Estimates, from a fitted model

Columns: ML-estimated band gap energy [eV]; ML-estimated volume per atom [Å³]; ML-estimated Debye temperature [kelvin]; ML-estimated shear modulus G [GPa]; ML-estimated enthalpy of formation [eV/atom]
Cu2Cd0.2Hg0.8I4: 1.96 32.6 122 9 -0.39
Sr5Si2P6: 1.61 25.8 320 29 -1.08
RbZn0.08Cd3.92Ga5S12: 3.01 23.6 244 19 -0.94
Fd-3m Zn1.1Ga1.8Ge0.075Si0.025O4: 4.56 10.33 547 80 -2.16
Al0.282In1.598P0.112S3: 2.47 23.2 247 21 -0.79
Sr2NiO0.01N1.99: 1.13 18.39 329 37 -0.71
Sr0.99Lu0.01K2Nb2O7: 3.41 14.49 445 54 -2.90
SiIn6S10: 2.39 23.2 237 20 -0.75
CoMn1.6Zn0.4O8: 1.27 14.49 319 19 -1.17
Er4Mo4S11: 0.79 19.46 322 46 -1.54
Cu1.95Zn1.09Cd0.01Sn0.96Se4: 1.03 22.9 250 25 -0.50
Al2Mo2Se7: 1.09 22.4 251 26 -0.81
MgCr2H4O9: 2.60 11.12 417 24 -1.61
NbAg3S4: 2.44 25.1 182 12 -0.52
B66Sm0.9Tb0.1: 0.82 7.75 1143 160 -0.13
NaHoSe2 (#166): 3.12 25.3 246 27 -1.92